Surrogate-model predictions

With ML-estimated r2SCAN+rVV10, we obtain for Fd-3m ZrMo2(100) grown on Pm-3m AuZn(111) a separation work of 3.72 J/m2.